Estimates, from a fitted model

Columns: ML-estimated elastic modulus [GPa]; ML-estimated bulk modulus B [GPa]; ML-estimated T_m [K]; ML-estimated formation enthalpy [eV/atom]
Ti₀.₅₅Hf₀.₄₄Cr₀.₀₀₀₂V₀.₀₀₉₈O is 273 205 2400 -2.83
LiS₀.₆Zn₀.₄ is 87 46.0 1300 -1.23
Mn₃Hg₀.₉₉Cd₀.₀₁N₀.₈₉ (Pm3̄m) is 171 122 1300 -0.27
KCeO₃.₆S₀.₄ is 80 72 1500 -2.87
BePt is 227 229 2100 -0.71
LaMn₁.₈Ni₀.₂Ge₂ is 128 84 1500 -0.59
Al₀.₇₇V₀.₂₃Nb is 222 154 1900 -0.33
GdNi₂.₈Fe₀.₂ is 133 124 1500 -0.33
Ge₂SN₂ is 124 71 1400 -0.29
Ta₀.₃₅V₀.₆₅C is 489 303 3200 -0.63
LiB₁₁F₁₂C is 27.0 20.3 560 -1.99
AlCa₃C is 74 47.8 1300 -0.28
V₁.₄Mo₁₁.₆ is 317 254 2600 -0.06
SrNiAs is 86 70 1400 -0.86
Cs₄MnO₄ (P2₁/c) is 28.1 28.9 1000 -1.67
Yb13Ga126 is 77 65 670 -0.24
Cr₀.₉O₀.₁ is 270 187 1800 -0.23
Zr₀.₈₃Nb₀.₁₇C is 430 230 3500 -1.01
GaAs₃ (R3̄m) is 85 53 880 -0.18
Y₃Si₆N₁₁ is 264 165 2100 -1.51
Ti₂Al₁₈Mg₃ is 121 81 1100 -0.18
Ti₀.₁₆W₀.₈₄C is 593 381 3100 -0.30
ScTaNi₂Sb₂ is 157 124 1600 -0.60
BaFe₂Ge₉ is 112 80 1000 -0.20